Estimated by a model fitted to DFT

compound	symmetry	system	theory	E_B (neutral) [eV]
monoclinic HfO2	P21/c	Nb substituting for Hf next to an extra, interstitial F atom	ML-estimated HSE06	2.83